Surrogate-model predictions

We ran estimated HSE06 on the Be-N pair (Be_Hf–N_i) in monoclinic hafnium oxide and found that its pair binding energy for neutral defects (energy released on pairing) is 4.81 eV. When vanadium incorporated on the Si sublattice complexed with a Mn interstitial in 4H-silicon carbide is calculated with ML-estimated HSE06 (remark: shallow levels aren't counted), the (+3/+2) level relative to the valence band maximum is 0.02 eV. We ran surrogate HSE06 on the Mg-Sn pair (Mg_Al–Sn_Al) in α-alumina (space group #167) (remark: shallow levels aren't counted) and found that its (+1/0) level relative to the valence band maximum is 0.27 eV.